a Cd(0001) coating on Mo-terminated Mo2B(001) was studied in ML-r2SCAN+rVV10 (remark: this method failed a lab check), where its work of interfacial separation per unit area equals 2.75 J/m^2.

Cu(111) on AlF3(01−12) (rhombohedral trifluoride structure) was studied in ML-r2SCAN+rVV10 (remark: this method failed a lab check), where its work of interfacial separation per unit area equals 0.38 J/m^2.

Sn(100) on TiSi2(111) (C49 structure) was studied in ML-r2SCAN+rVV10 (remark: this method failed a lab check), where its work of interfacial separation per unit area equals 1.22 J/m^2.

Within ML-r2SCAN+rVV10, Ca(111) on BaO-ended BaZrO3(001) (cubic perovskite structure) (remark: this method failed a lab check) is found to have a work of interfacial separation per unit area of 0.79 J/m^2.

Within ML-r2SCAN+rVV10, a Fe(110) coating on LaOBr(001) (remark: this method failed a lab check) is found to have a work of interfacial separation per unit area of 0.55 J/m^2.

Cr(110) on O-ended PtCoO2(0001) (delafossite structure) was studied in ML-r2SCAN+rVV10 (remark: this method failed a lab check), where its work of interfacial separation per unit area equals 4.38 J/m^2.

Within ML-r2SCAN+rVV10, a Nb(110) coating on MgB-terminated MgB2(10−14) (remark: this method failed a lab check) is found to have a work of interfacial separation per unit area of 3.35 J/m^2.

a Ga(010) coating on Ni2Si(100) was studied in ML-r2SCAN+rVV10 (remark: this method failed a lab check), where its work of interfacial separation per unit area equals 2.67 J/m^2.